glassy 49.5ZnO–33.3HfO<sub>2</sub>–7.5In<sub>2</sub>O<sub>3</sub>–9.7SnO<sub>2</sub> (mol%)
functional: ML-r²SCAN+rVV10
remark: a learned potential made the glass
density: 7.3 g/cc

amorphous Ni51B19Si30
functional: ML-r2SCAN meta-GGA
remark: a learned potential made the glass
density: 6.5 g/cc

Zr₀.₂₃Te₀.₅₂S₀.₂₅ glass
functional: ML-r²SCAN+rVV10
remark: a learned potential made the glass
density: 5.0 g/cc

amorphous Hf57La17Ga16Si10 oxide
functional: ML-r²SCAN+rVV10
remark: a learned potential made the glass
density: 7.6 g/cc